Estimated by a model fitted to DFT

When a Rh(111) coating on ζ-Fe2N-type V2C(110) is calculated with ML-r²SCAN+rVV10 (remark: this method has passed no lab check, and failed one on pairs that react), the interfacial cleavage energy is 5.27 J/m².
When Fm-3m InTe(111) on P4/mbm Nb3B2(100) is calculated with ML-r²SCAN+rVV10, the work of separation (WoS) is 2.25 J/m².
When Ni(111) on MgWO4(010) (wolframite structure) is calculated with ML-r²SCAN+rVV10 (remark: this method failed a lab check: a work of adhesion's change between two substrates), the interfacial cleavage energy is 0.89 J/m².
When TaO2(100) (P42/mnm)/HgIn(11-20) (R-3m) is calculated with ML-r²SCAN+rVV10, the work of separation (WoS) is 0.54 J/m².
When Sb2Se3(100) (Pnma)/ZrOS(110) (P213) is calculated with ML-r²SCAN+rVV10, the work of separation (WoS) is 0.4 J/m².
When a Ni(001) coating on MoN-terminated δ-MoN-type MoN(11−20) is calculated with ML-r²SCAN+rVV10 (remark: this method has passed no lab check, and failed one on pairs that react), the interfacial cleavage energy is 3.78 J/m².
We ran ML-r²SCAN+rVV10 on I-42m Zr3GeO8(101) on P63mc GaN(11-20) and found that its work of separation (WoS) is 1.62 J/m².
When Sb2Te(0001) (P-3m1)/LuMg(110) (Pm-3m) is calculated with ML-r²SCAN+rVV10, the work of separation (WoS) is 1.52 J/m².
We ran ML-r²SCAN+rVV10 on Ti3AlC(100) (Pm-3m)/Ta2B(001) (I4/mcm) and found that its work of separation (WoS) is 4.94 J/m².
We ran ML-r²SCAN+rVV10 on Cu2ZnSiS4(010) (Pmn21)/CuAlO2(01-12) (R-3m) and found that its work of separation (WoS) is 0.69 J/m².
When TiN(001) on Al2SiO5(001) (andalusite structure) is calculated with ML-r²SCAN+rVV10 (remark: this method failed a lab check: a work of adhesion's change between two substrates), the interfacial cleavage energy is 0.91 J/m².
We ran ML-r²SCAN+rVV10 on TaB2(0001) (P6/mmm)/NbTe2(20-1) (C2/m) and found that its work of separation (WoS) is 1.96 J/m².
When P63/mmc Ru(0001) on Pnma SrCaGe(001) is calculated with ML-r²SCAN+rVV10 (remark: this method failed a lab check: work of separation), the work of separation (WoS) is 2.25 J/m².
We ran ML-r²SCAN+rVV10 on Ni3Sn4(100) (C2/m)/VH2(111) (Fm-3m) and found that its work of separation (WoS) is 2.3 J/m².
We ran ML-r²SCAN+rVV10 on WB(001) (I41/amd)/MgCu2(100) (Fd-3m) and found that its work of separation (WoS) is 3.25 J/m².
When SrTiN2(001) (P4/nmm)/LiOH(001) (P4/nmm) is calculated with ML-r²SCAN+rVV10, the work of separation (WoS) is 0.77 J/m².
When NaH(100) (Fm-3m)/FeSi(110) (P213) is calculated with ML-r²SCAN+rVV10, the work of separation (WoS) is 0.62 J/m².
We ran ML-r²SCAN+rVV10 on Tl(0001) (P63/mmc)/Hf2Si(211) (I4/mcm) and found that its work of separation (WoS) is 1.77 J/m².
We ran ML-r²SCAN+rVV10 on Mo2C(111) (Pbcn)/CaAg(111) (Cmcm) and found that its work of separation (WoS) is 2.34 J/m².
When Nb2GaC(10-10) (P63/mmc)/Ni3C(10-14) (R-3c) is calculated with ML-r²SCAN+rVV10, the work of separation (WoS) is 2.64 J/m².
When LaRh(010) (Cmcm)/TaIr3(100) (Pm-3m) is calculated with ML-r²SCAN+rVV10, the work of separation (WoS) is 3.32 J/m².
When P63/mmc Sr(0001) on I4/mcm RbN3(100) is calculated with ML-r²SCAN+rVV10 (remark: this method failed a lab check: work of separation), the work of separation (WoS) is 0.61 J/m².
When Bi(0001) (R-3m)/OsP2(001) (Pnnm) is calculated with ML-r²SCAN+rVV10 (remark: this method failed a lab check: work of separation), the work of separation (WoS) is 1.05 J/m².
When P21/m MoTe2(001) on Pm-3m YMg(111) is calculated with ML-r²SCAN+rVV10, the work of separation (WoS) is 1.55 J/m².